{"compound": "monolayer PtSe2 on Ti(0001)", "method": "ML-r2SCAN+rVV10 with HSE06 band edges", "remark": "this method failed a lab check", "φBn [eV]": 1.5}
{"compound": "monolayer WSSe (Se side down) on Al(110)", "method": "ML-r2SCAN+rVV10 with HSE06 band edges", "remark": "this method failed a lab check", "φBn [eV]": 0.7}
{"compound": "monolayer antimonene supported on molybdenum (100)", "method": "ML-r2SCAN+rVV10 with HSE06 band edges", "remark": "this method failed a lab check", "φBn [eV]": 1.1}
{"compound": "monolayer hafnium diselenide supported on zirconium ditelluride", "method": "ML-r2SCAN+rVV10 with HSE06 band edges", "remark": "this method failed a lab check", "φBn [eV]": 0.3}
{"compound": "monolayer PtTe2 on PtTe", "method": "ML-r2SCAN+rVV10 with HSE06 band edges", "remark": "this method failed a lab check", "φBn [eV]": 0.8}
{"compound": "monolayer platinum ditelluride supported on molybdenum (111)", "method": "ML-r2SCAN+rVV10 with HSE06 band edges", "remark": "this method failed a lab check", "φBn [eV]": 1.1}
{"compound": "monolayer WSi₂N₄ supported on tin (101)", "method": "ML-r2SCAN+rVV10 with HSE06 band edges", "remark": "this method failed a lab check", "φBn [eV]": 1.1}
{"compound": "monolayer tin disulfide supported on hafnium (0001)", "method": "ML-r2SCAN+rVV10 with HSE06 band edges", "remark": "this method failed a lab check", "φBn [eV]": 1.1}